These calculated values have been blurred a little, so none is exact.

Within the approximate DFT-HSE06 approximation, the binding energy (positive if they attract) (between neutral defects) for a substitutional P dopant paired with a Si vacancy (PSi–VSi) in diamond cubic Si takes the value about 1.78 eV.
The binding energy (positive if they attract) (between neutral defects) for La at the Zr position paired with N at the O position (LaZr–NO) in ZrSiO4 (I41/amd), according to approximate DFT-HSE06, is about 1.34 eV.
Using approximate DFT-HSE06, we find that the binding energy (positive if they attract) (between neutral defects) for Ge on In's site next to interstitial H in bixbyite In2O3 (Ia-3) is about 0.5 eV.
Entry for a substitutional Se dopant paired with interstitial Cl (Se_Si–Cl_i) in diamond cubic Si (Fd-3m): approximate DFT-HSE06 binding energy (positive if they attract) (between neutral defects) = 1.58 eV.
